These calculated values have been blurred a little, so none is exact

| crystal | symmetry | system | method | remark | result |
|---|---|---|---|---|---|
| silicon | - | Au_Si–S_Si center | approximate HSE06 | - | pairing energy (Au_Si^× + S_Si^• → (Au_Si-S_Si)^•, positive if bound) 2.29 eV |
| monoclinic zirconium dioxide | - | Ca_Zr–Mg_Zr center | approximate HSE06 | the host may rearrange around Ca_Zr–Mg_Zr(-1) | pairing energy (Ca_Zr′ + Mg_Zr^× → (Ca_Zr-Mg_Zr)′, positive if bound) 1.27 eV |
| wurtzite AlN | P63mc | Mg on Al's site next to a vacancy of N | approximate HSE06 | - | pairing energy (Mg_Al′ + V_N^• → (Mg_Al-V_N)^×, positive if bound) 1 eV |
| polar orthorhombic hafnia | Pca21 | Si_Hf–Ta_Hf center | approximate HSE06 | some electrons of Si_Hf–Ta_Hf(-4) may be the host's own; the host may rearrange around Si_Hf–Ta_Hf(-4) | pairing energy (Si_Hf′′ + Ta_Hf′′ → (Si_Hf-Ta_Hf)′′′′, positive if bound) -0.36 eV |
| wurtzite GaN | P63mc | C on N's site next to F on N's site | approximate HSE06 | - | pairing energy (neutral defects, positive if bound) 3.2 eV |
| 4H-silicon carbide | - | S_C–H_i center | approximate HSE06 | S_C–H_i(+3) is lower with its parts further apart | pairing energy (Fermi energy at the valence band edge, positive if bound) -0.87 eV |
| hafnon (hafnium silicate) | - | N_O–N_O center | approximate HSE06 | the host may rearrange around N_O–N_O(+3) | pairing energy (N_O^• + N_O^•• → (N_O-N_O)^•••, positive if bound) 3.68 eV |
| α-quartz SiO2 | P3221 | Hf on Si's site next to a vacancy of Si | approximate HSE06 | Hf_Si–v_Si can rearrange into a lower defect | pairing energy (Hf_Si^× + V_Si^× → (Hf_Si-V_Si)^×, positive if bound) 2.64 eV |
| gallium arsenide | - | Be_Ga–Cu_Ga center | approximate HSE06 | - | pairing energy (Fermi energy at the valence band edge, positive if bound) -0.04 eV |
| BN | F-43m | C on B's site next to O on N's site | approximate HSE06 | - | pairing energy (C_B′ + O_N^• → (C_B-O_N)^×, positive if bound) 2.86 eV |
| α-aluminum oxide | R-3c | Ca_Al–Cl_O center | approximate HSE06 | - | pairing energy (Ca_Al^× + Cl_O^• → (Ca_Al-Cl_O)^•, positive if bound) 0.32 eV |